Within ML-r2SCAN+U, Bi7Ni6B7Cl2O26 (Imma, #74) is found to have a highest longitudinal phonon frequency at gamma of 1348 cm-1.
Within ML-r2SCAN+rVV10, Sn2Zn2Na5Cl13 (Cmcm, #63) is found to have a highest longitudinal phonon frequency at gamma of 308 cm-1.
GaK3Se3 (P2_1/c, #14) was studied in ML-r2SCAN+rVV10, where its highest longitudinal phonon frequency at gamma equals 283 cm-1.
AgLa3SiSe7 (P6_3, #173) was studied in ML-r2SCAN+rVV10, where its highest longitudinal phonon frequency at gamma equals 444 cm-1.
Within ML-r2SCAN+rVV10, ordered CdBr0.5Cl1.5 (Pm, #6) is found to have a highest longitudinal phonon frequency at gamma of 256 cm-1.
Within ML-r2SCAN meta-GGA, HfNF (P2_1/c, #14) is found to have a highest longitudinal phonon frequency at gamma of 833 cm-1.
Y2Te3O12 (C2/c, #15) was studied in ML-r2SCAN meta-GGA, where its highest longitudinal phonon frequency at gamma equals 863 cm-1.
Al5CsO8 (C2/m, #12) was studied in ML-r2SCAN meta-GGA, where its highest longitudinal phonon frequency at gamma equals 916 cm-1.
MoOCl4 (I4, #79) was studied in ML-r2SCAN+rVV10, where its highest longitudinal phonon frequency at gamma equals 999 cm-1.
Within ML-r2SCAN meta-GGA, Co2Ca4SrN4 (P4/ncc, #130) is found to have a highest longitudinal phonon frequency at gamma of 745 cm-1.
Ga4Ba3O9 (P1, #1) was studied in ML-r2SCAN meta-GGA, where its highest longitudinal phonon frequency at gamma equals 764 cm-1.
WGaF6 (C2, #5) was studied in ML-r2SCAN+U, where its highest longitudinal phonon frequency at gamma equals 643 cm-1.
Ca2NI (R-3m) was studied in ML-r2SCAN meta-GGA, where its highest longitudinal phonon frequency at gamma equals 472 cm-1.
Within ML-r2SCAN meta-GGA, GaInHgS4 (I-4, #82) is found to have a highest longitudinal phonon frequency at gamma of 370 cm-1.
Within ML-r2SCAN meta-GGA, Na3PO4 (I-42m, #121) is found to have a highest longitudinal phonon frequency at gamma of 1085 cm-1.
Within ML-r2SCAN meta-GGA, K2SrP10O27 (C2/c) is found to have a highest longitudinal phonon frequency at gamma of 1399 cm-1.
Within ML-r2SCAN+rVV10, BaPtF6 (C2/m, #12) is found to have a highest longitudinal phonon frequency at gamma of 654 cm-1.
Np(VO4)F (P21/c) was studied in ML-r2SCAN meta-GGA, where its highest longitudinal phonon frequency at gamma equals 941 cm-1.
Within ML-r2SCAN meta-GGA, TaAlO4 (P2/c, #13) is found to have a highest longitudinal phonon frequency at gamma of 901 cm-1.
InAgTeO6 (Cc, #9) was studied in ML-r2SCAN meta-GGA, where its highest longitudinal phonon frequency at gamma equals 717 cm-1.
Within ML-r2SCAN+U, Fe3Ga3AlLaF24 (P2_1, #4) is found to have a highest longitudinal phonon frequency at gamma of 712 cm-1.
Within ML-r2SCAN meta-GGA, Mo4Ba7O19 (C2/m, #12) is found to have a highest longitudinal phonon frequency at gamma of 877 cm-1.
Within ML-r2SCAN meta-GGA, TiAlLaBaO6 (Pmmm, #47) is found to have a highest longitudinal phonon frequency at gamma of 788 cm-1.
Within ML-r2SCAN+rVV10, HfH3KN2O (Pbca) is found to have a highest longitudinal phonon frequency at gamma of 3746 cm-1.